Machine-learning estimates, not calculations

Calculations on P63/mmc Be(0001) on Immm V3B4(110) with ML-estimated r2SCAN+rVV10 yield a work of separation W$_{sep}$ of 3.51 J/m^2.

Calculations on a trigonal Te(10$\bar{1}$0)/cubic InAs(100) stack with ML-estimated r2SCAN+rVV10 yield a work of separation W$_{sep}$ of 0.73 J/m^2.

With ML-estimated r2SCAN+rVV10, we obtain for the LiCoO2(10-14)/RbLuS2(0001) interface a work of separation W$_{sep}$ of 0.31 J/m^2.

With ML-estimated r2SCAN+rVV10, we obtain for a CaFe2O4-type SrY$_{2}$O$_{4}$(100)/hexagonal MoSe$_{2}$(0001) stack a work of separation W$_{sep}$ of 0.41 J/m^2.

Calculations on Cmcm Hf3AlN(010) on Fm-3m RbBr(100) with ML-estimated r2SCAN+rVV10 (remark: this method failed a lab check: work of separation) yield a work of separation W$_{sep}$ of 0.45 J/m^2.

Calculations on a TiSi$_{2}$(001) [Cmcm]/cubic NaCl(100) stack with ML-estimated r2SCAN+rVV10 (remark: this method failed a lab check: work of separation) yield a work of separation W$_{sep}$ of 0.27 J/m^2.

Calculations on an orthorhombic W$_{2}$C(010)/tetragonal Nb$_{3}$Si(110) stack with ML-estimated r2SCAN+rVV10 yield a work of separation W$_{sep}$ of 5.79 J/m^2.

Calculations on P4/mmm MnPd(110) on P21/m NbSe3(10-1) with ML-estimated r2SCAN+rVV10 yield a work of separation W$_{sep}$ of 1.3 J/m^2.

With ML-estimated r2SCAN+rVV10, we obtain for a fcc Pd(110)/orthorhombic V$_{3}$B$_{4}$(001) stack a work of separation W$_{sep}$ of 4.56 J/m^2.

With ML-estimated r2SCAN+rVV10, we obtain for a rhombohedral YI$_{3}$(0001)/tetragonal ZrO$_{2}$(101) stack a work of separation W$_{sep}$ of 0.33 J/m^2.

Calculations on Rh(111) on WC-ended W2C(110) (ζ-Fe2N structure) with ML-estimated r2SCAN+rVV10 (remark: this method has passed no lab check, and failed one on pairs that react) yield a work of separation W$_{sep}$ of 4.78 J/m^2.

With ML-estimated r2SCAN+rVV10, we obtain for a hexagonal Hf$_{5}$Ge$_{3}$(10$\bar{1}$0)/trigonal Si$_{3}$N$_{4}$(10$\bar{1}$0) stack (remark: this method failed a lab check: work of separation) a work of separation W$_{sep}$ of 3.85 J/m^2.